Machine-learning estimates, not calculations

ML-predicted r2SCAN+rVV10 gives a film of Pnma NiSi(001) on Pnma LaYO3(001) (remark: this method failed a lab check: work of separation) a work per unit area to separate the interface into two free surfaces of 2.1 J m-2. ML-predicted r2SCAN+rVV10 predicts that a film of Fm-3m Ni(100) on Pnma ThS2(001) (remark: this method failed a lab check: work of separation) has a work per unit area to separate the interface into two free surfaces of 2.4 J m-2. ML-predicted r2SCAN+rVV10 gives Pm-3m ZrRu(111) on Fm-3m Th(111) a work per unit area to separate the interface into two free surfaces of 3.9 J m-2. ML-predicted r2SCAN+rVV10 predicts that a film of Fd-3m TiW(111) [bcc (111)] on P63/mmc Ti2GaN(0001) has a work per unit area to separate the interface into two free surfaces of 4.5 J m-2. ML-predicted r2SCAN+rVV10 predicts that a film of P4/nmm PaAs2(001) on Pm-3m ScPd3(111) has a work per unit area to separate the interface into two free surfaces of 2.5 J m-2. ML-predicted r2SCAN+rVV10 predicts that a film of I-42m V3S(110) on I4/mmm Pt2Si(112) has a work per unit area to separate the interface into two free surfaces of 3 J m-2. ML-predicted r2SCAN+rVV10 predicts that a film of R-3m Pt3Te4(0001) on F-43m InP(111)B (remark: this method failed a lab check: work of separation) has a work per unit area to separate the interface into two free surfaces of 0.5 J m-2. ML-predicted r2SCAN+rVV10 gives a film of Pnma Co2Si(101) on Cmcm BaPd(010) a work per unit area to separate the interface into two free surfaces of 2 J m-2.